Machine-learning estimates for possibly hypothetical materials

Task: estimate the ML-r2SCAN+rVV10 result for a Li5SiAgSe5(11-1) slab in P-1, no. 2 (from the bulk band edges).
Answer: valence band maximum below the vacuum level 5.12 eV

Q: What does ML-DFT (r2SCAN) give for the (0001) surface of LiY4Ru2H13 in P63/mmc (from the bulk band edges)?
A: The valence band maximum below the vacuum level is 3.43 eV.